formula & symmetry & case & theory & remark & E_vac − E_VBM [eV] \\
\hline
Sr2Tb2Ge2O9 & P21/c & (11-1) surface & ML-r²SCAN & 4f levels left out & 5.66 \\